Properties predicted by machine learning for known or invented materials.

ML-r2SCAN meta-GGA run on LaIr2 on CdSe(0001) finished: interfacial energy = -0.44 J m-2
ML-r2SCAN meta-GGA run on Nb3Au/InP (001) Schottky junction finished: interfacial energy = -0.05 J m-2